Output of a DFT surrogate for possibly hypothetical materials:

ML-r2SCAN run on LaFe2Zr3 in P6/mmm, no. 191 finished: bulk modulus B = 79 GPa
ML-r2SCAN run on Ba2PrSbO6 in R-3, no. 148 (remark: without LO-TO splitting) finished: highest optical phonon frequency at Γ = 736 cm-1
ML-r2SCAN run on Sr2Nb9Cu3O6 in Pm, no. 6 (remark: without LO-TO splitting) finished: highest optical phonon frequency at Γ = 601 cm-1
ML-PBEsol run on MnSn2 in P4/mmm, no. 123 finished: bulk modulus B = 98 GPa
ML-rev-vdW-DF2 run on Sr9W2N11Cl5 in P21/m finished: estimated bandgap = 1.58 eV
ML-r2SCAN run on HfSi2/CdZnTe2(001) contact finished: interfacial energy per unit area (γ_int) = 0.33 J m⁻²
ML-r2SCAN run on Zr2Mn3Re (20-23) in P63/mmc, no. 194 finished: surface energy σ = 2.35 J m⁻²
ML-r2SCAN+rVV10 run on U3Sn3S3O20 in Pmmn, no. 59 finished: formation energy per atom = -2.22 eV per atom
ML-r2SCAN run on WCrO6 in P-1, no. 2 finished: ε_inf = 5.37
ML-r2SCAN+rVV10 run on Ir(001) in contact with CaO(110) (remark: this method failed a lab check) finished: ideal work of separation (W_sep) = 2.17 J m⁻²
ML-r2SCAN run on MgPdAu4 in C2/m, no. 12 finished: plasma frequency ω_p = 6.63 eV
ML-r2SCAN+rVV10 run on amorphous Ge62Se16S22 (remark: a learned potential made the glass) finished: formation energy per atom (E_form) = -0.04 eV per atom
ML-r2SCAN run on Dy3Os in Pnma, no. 62 finished: plasma frequency ω_p = 1.93 eV
ML-r2SCAN run on Mg4ZnCdHg2S8 in I-42m finished: isotopically pure average lattice thermal conductivity at 300 K (r2SCAN, BTE) = 2.86 W/mK
ML-r2SCAN run on Mo81Ni19 glass (remark: a learned potential made the glass) finished: material density = 9.87 g/cm³
ML-r2SCAN run on amorphous Ge20Se38Te42 (remark: a learned potential made the glass) finished: static relative permittivity = 15.6
ML-HSE06+D3 run on Zr8OsGe2Bi in P2/c, no. 13 finished: formation energy per atom = -0.56 eV per atom
ML-r2SCAN run on Cd impurity in Cu at T = 900 K finished: Gibbs free energy of grain boundary segregation = -0.49 eV
ML-r2SCANh run on Cs4Tl2Ti2O7 in P21/c, no. 14 finished: static dielectric constant κ = 10.8
ML-HSE06 run on InGa3S4 in P3m1, no. 156, N(S) (remark: further charges may be stable) finished: (+/0) level relative to the valence band maximum = 0.12 eV
ML-r2SCAN run on Sc3TaO7 in P-1, no. 2, v(Ta)[0], Ta-rich finished: formation enthalpy = 16.24 eV
ML-r2SCAN run on SrAg2In6 in P4/mmm, no. 123 finished: plasma frequency ω_p = 6.08 eV
ML-r2SCAN run on NbPt2 on diamond(110) finished: interfacial energy per unit area (γ_int) = 4.42 J m⁻²
ML-r2SCAN run on RbNaH2 in P4/nmm, no. 129 finished: electron effective mass = 0.55 m0